A fitted model's guesses for possibly hypothetical materials (not first-principles results).

compound  symmetry  case  method  result
Cu(SO4)2  C2/m  -  ML-r²SCAN+U+rVV10 and HSE06  ε_∞ 4.42
Zr3H4PtF24  #12  -  ML-r²SCAN+rVV10 and HSE06  ε_∞ 2.23
Ra2SrMoO6  #225  (111) facet  ML-r²SCAN+rVV10  IP 3.09 eV
Mg2Al2Si3O11  #12  (10-1) facet  ML-DFT-r2SCAN  surface energy 1.13 J/m²